Estimates, from a fitted model

Columns: ML-estimated band gap [eV]; ML-estimated thermal conductivity [W/(m K)]; ML-estimated bulk modulus [GPa]
CsSmSi0.3Ge0.7Se4 (P212121): 2.27, 0.63, 22.0
Si0.8Ga0.2: 0.70, 17.9, 84
Br4ClSr2Tl: 4.19, 0.53, 21.9
Ho3YS6: 2.25, 1.71, 78
SiS0.02O1.98: 8.39, 5.5, 39.1
Zn4In0.95Al0.05FeO7 (P63/mmc): 2.48, 8.0, 170
Sr0.06Ba2.94GeS5: 3.02, 0.91, 40.2
BaCe2S6Sn: 1.43, 0.79, 56
Pr0.8La0.2Br3: 4.76, 0.52, 30.5
Cs3Li2Sb3Zn2: 0.93, 0.83, 22.2
Ag5AsSeO4: 1.53, 0.52, 59
Cu3NbS2.79Se1.21: 2.34, 2.90, 43.6
Cu6P0.96N0.04S5Br: 2.12, 0.88, 73
AlF3K2O4W: 4.30, 1.84, 47.0
K1.2Na0.8IrCl6 (Fm-3m): 1.60, 0.90, 16.8
Sr3N0.92S0.045O0.015Sb: 1.15, 1.68, 51